Estimated by a model fitted to DFT

At the surrogate HSE06 level, the V_Si–Se_C center in 4H-carborundum shows a pairing energy ((Se_C–V_Si)[+] from Se_C[2+] + V_Si[-], positive if bound) of 3.79 eV.
At the ML-estimated HSE06 level, As on O's site next to interstitial Li in monoclinic HfO2 [P21/c] shows a pairing energy ((As_O–Liᵢ)[2+] from As_O[+] + Liᵢ[+], positive if bound) of 0.16 eV.
According to surrogate HSE06, F on O's site next to S on O's site in θ-Al2O3 [C2/m] has a pairing energy ((F_O–S_O)[-] from F_O[-] + S_O[0], positive if bound) of 0.78 eV.
At the estimated HSE06 level, Se on N's site next to interstitial vanadium (V, which isn't a vacancy) in wurtzite GaN [P63mc] shows a pairing energy (EF at the VBM, positive if bound) of -1.37 eV.